Estimates for ideal, clean interfaces

At the ML-estimated r2SCAN+rVV10 level, Pm-3m HfRu(110) on Fmmm Rb2P3(001) (remark: this method failed a lab check: work of separation) shows an ideal work of separation of 0.5 J/m^2.

At the ML-estimated r2SCAN+rVV10 level, TiAl-ended Ti₃AlC(111) covered by Mg(0001) (remark: this method has passed no lab check, and failed one on pairs that react) shows an ideal work of separation of 2.2 J/m^2.

At the ML-estimated r2SCAN+rVV10 level, a ScB₂(112̄0)/Ti₅Se₄(110) stack shows an ideal work of separation of 1.8 J/m^2.

At the ML-estimated r2SCAN+rVV10 level, a Zn₂SnO₄(001) [spinel (100)]/InP(110) stack shows an ideal work of separation of 1.3 J/m^2.

At the ML-estimated r2SCAN+rVV10 level, P-3m1 MgI2(0001) on R-3m KLaTe2(0001) shows an ideal work of separation of 0.1 J/m^2.

At the ML-estimated r2SCAN+rVV10 level, a WC(101̄0)/AlAs(110) stack (remark: this method failed a lab check: work of separation) shows an ideal work of separation of 1.9 J/m^2.

According to ML-estimated r2SCAN+rVV10, a CuAu(001)/CuScO₂(101̄0) stack (remark: this method failed a lab check: work of separation) has an ideal work of separation of 1.5 J/m^2.

At the ML-estimated r2SCAN+rVV10 level, Fdd2 Y3Ge5(010) on I4/mmm Gd2BiO2(101) shows an ideal work of separation of 1.4 J/m^2.